Estimates for ideal, clean interfaces

| Crystal | Theory | Interfacial work of separation [J m⁻²] |
|---|---|---|
| AlF₃(0001) on top of Na₂S(111) | ML-r²SCAN+rVV10 | 0.48 |